# Machine-learning estimates for materials that may not exist

ML-r2SCAN+U gives the FeTaO4 (100) surface in I41md, #109 (from the bulk band edges) an ionization potential of 7.68 eV.

ML-r2SCAN+rVV10 predicts that the SnCaBa2S4 (001) surface in P2/m, #10 (from the bulk band edges) has an ionization potential of 2.54 eV.

ML-HSE06 gives the MnCu2GeSe2S2 (101) surface in C2, #5 (from the bulk band edges) an ionization potential of 6.01 eV.

ML-r2SCAN predicts that the (100) surface of BaSr2Sn2O7 in P42/mnm (from the bulk band edges) has an ionization potential of 5.27 eV.

ML-HSE06 predicts that the (101) surface of K2CrF5 in Pnma (from the bulk band edges) has an ionization potential of 6.88 eV.

ML-r2SCAN+U predicts that the V3FeB2RuO12 (510) surface in C2/c, #15 (from the bulk band edges) has an ionization potential of 5.86 eV.

ML-HSE06 predicts that the ZnNb4Be3F24 (001) surface in P-4m2, #115 (from the bulk band edges) has an ionization potential of 6.77 eV.

ML-HSE06 predicts that the ScCoLa2O6 (11-20) surface in R-3, #148 (from the bulk band edges) has an ionization potential of 6.96 eV.

ML-HSE06 gives the (111) surface of SrRuTaO6 in P1 (from the bulk band edges) an ionization potential of 7.29 eV.

ML-HSE06 predicts that the In4Mg8Sb3AsN16 (120) surface in Pmn21, #31 (from the bulk band edges) has an ionization potential of 5.53 eV.

ML-HSE06 predicts that the Na2KBS3 (102) surface in Pmmn, #59 (from the bulk band edges) has an ionization potential of 4.85 eV.

ML-HSE06 predicts that the HfAg4S4 (001) surface in I-42m, #121 (from the bulk band edges) has an ionization potential of 6.55 eV.